# Predictions of a model fitted to DFT for possibly hypothetical materials

Q: What does an ML model of a dielectric-dependent hybrid+SOC give for the β-In0.25Ga1.75O3/β-Al1.25Ga0.75O3 heterojunction, coherently strained to (010)-oriented β-In0.25Ga1.75O3 (remark: this method failed a lab check)?
A: The hole barrier from the first layer into the second is 0.01 eV.

Q: What does an ML model of a dielectric-dependent hybrid+SOC give for the β-Al0.25In0.25Ga1.5O3/β-Al0.75In0.5Ga0.75O3 heterojunction, coherently strained to (010)-oriented β-Al1.25In0.5Ga0.25O3 (remark: this method failed a lab check)?
A: The hole barrier from the first layer into the second is -0.01 eV.

Task: estimate the ML model of a dielectric-dependent hybrid+SOC result for β-Al0.25In0.25Ga1.5O3/β-AlIn0.25Ga0.75O3 on β-Ga2O3(−201) (remark: this method failed a lab check).
Answer: hole barrier from the first layer into the second 0.18 eV

Task: estimate the ML model of a dielectric-dependent hybrid+SOC result for the LaSc0.25In0.75O3/SrHfO3 heterojunction, coherently strained to (001)-oriented K0.5Ag0.5SbO3 (remark: this method failed a lab check).
Answer: hole barrier from the first layer into the second 0.69 eV

Q: What does an ML model of a dielectric-dependent hybrid+SOC give for the BaZrO3/Sr0.5Pb0.5HfO3 heterojunction, coherently strained to (001)-oriented K0.5Na0.5TaO3 (remark: this method failed a lab check)?
A: The hole barrier from the first layer into the second is -1.13 eV.

Task: estimate the ML model of a dielectric-dependent hybrid+SOC result for the KTaO3/Sr0.5Pb0.5HfO3 heterojunction, coherently strained to (001)-oriented PrScO3 (remark: this method failed a lab check).
Answer: hole barrier from the first layer into the second -0.92 eV

Task: estimate the ML model of a dielectric-dependent hybrid+SOC result for the β-Al1.25Ga0.75O3/β-Al0.75Ga1.25O3 heterojunction, coherently strained to (−201)-oriented β-Al0.25Ga1.75O3 (remark: this method failed a lab check).
Answer: hole barrier from the first layer into the second -0.16 eV

Task: estimate the ML model of a dielectric-dependent hybrid+SOC result for the β-Al1.25In0.25Ga0.5O3/β-Al1.25Ga0.75O3 heterojunction, coherently strained to (001)-oriented β-Al1.25In0.25Ga0.5O3 (remark: this method failed a lab check).
Answer: hole barrier from the first layer into the second 0.01 eV

Task: estimate the ML model of a dielectric-dependent hybrid+SOC result for the Ba0.5Sr0.5Zr0.25Ti0.75O3/Sr0.5Ca0.5TiO3 heterojunction, coherently strained to (001)-oriented SrTiO3 (remark: this method failed a lab check).
Answer: hole barrier from the first layer into the second -0.11 eV

Task: estimate the ML model of a dielectric-dependent hybrid+SOC result for the β-Ga2O3/β-Al1.25Ga0.75O3 heterojunction, coherently strained to (001)-oriented β-Al0.75Ga1.25O3 (remark: this method failed a lab check).
Answer: hole barrier from the first layer into the second 0.20 eV

Q: What does an ML model of a dielectric-dependent hybrid+SOC give for the K0.5Ag0.5SbO3/PbTiO3 heterojunction, coherently strained to (001)-oriented BiScO3 (remark: this method failed a lab check)?
A: The hole barrier from the first layer into the second is -0.66 eV.

Task: estimate the ML model of a dielectric-dependent hybrid+SOC result for the PbZr0.25Ti0.75O3/SrZr0.5Hf0.5O3 heterojunction, coherently strained to (001)-oriented BiScO3 (remark: this method failed a lab check).
Answer: hole barrier from the first layer into the second 1.46 eV

Q: What does an ML model of a dielectric-dependent hybrid+SOC give for BiScO3/Ba0.5Sr0.5TiO3 on Ba0.5Pb0.5Zr0.5Sn0.5O3(001) (remark: this method failed a lab check)?
A: The hole barrier from the first layer into the second is 0.24 eV.

Task: estimate the ML model of a dielectric-dependent hybrid+SOC result for the BiLuO3/KTa0.5Nb0.5O3 heterojunction, coherently strained to (001)-oriented BiScO3 (remark: this method failed a lab check).
Answer: hole barrier from the first layer into the second 0.89 eV

Task: estimate the ML model of a dielectric-dependent hybrid+SOC result for the Sr0.5Pb0.5Zr0.5Hf0.5O3/LaAl0.5Y0.5O3 heterojunction, coherently strained to (001)-oriented PrScO3 (remark: this method failed a lab check).
Answer: hole barrier from the first layer into the second 0.77 eV

Task: estimate the ML model of a dielectric-dependent hybrid+SOC result for the LaInO3/NaTa0.5Sb0.5O3 heterojunction, coherently strained to (001)-oriented SrTiO3 (remark: this method failed a lab check).
Answer: hole barrier from the first layer into the second 0.92 eV